Estimates, from a fitted model

# ML-estimated band gap [eV]
Ca₄V₂S₆O₂₁: 2.87
Na₃MnP₀.₉₈Sb₀.₀₂CO₇: 4.53
Rh₂NiO₄: 1.78
Be₀.₇₅Ni₀.₂₅O: 4.32
K₂Si₂Hg₃Te₈: 1.47
Co₂.₅₁Ni₀.₄₉V₂O₈ (Cmce): 1.95
NaH₄Si₃N₃O₄: 6.14
GdLaO3: 5.60
Y2Te3: 1.15
BaCd₀.₅Zn₁.₅As₂: 0.55
Au₄Gd₄Rb₂S₉: 2.28
BiCrS₃: 0.63
CoPO: 0.86
Ca₀.₉₅Sr₀.₀₅Te: 3.72
N₀.₀₂Cs₀.₉₈F: 8.02
Rb₁.₉₄K₀.₀₆S: 2.67
InLi₆Sb₃: 0.84
Bi₂Nb₂CaO₉: 3.64
EuCu2GeS0.12Se3.88: 1.87
Sn0.8Ge0.2S2: 2.69
Zn₂ScSbS₅.₄O₀.₆: 2.10
CdYRbS₃: 3.24
Ge₃La₀.₇Fe₀.₃MnS₆: 1.19
SnAl₂Na₂Se₆: 2.36
K₀.₉₉Ag₂SbTl₀.₀₁S₄: 2.19
Cs2CuBr2F2: 2.22
Ag₀.₉Li₀.₁Br: 2.46
Y2Si3SeS8: 2.92
SiGeO₃: 4.35
In₂ScGdO₆: 3.83
CePt4N12: 1.62
ZnGeTe3: 0.68